Within ML-DFT (r2SCAN), the Li6ZnO4(10-10) surface in P63mc is found to have a surface energy of 0.78 J m⁻².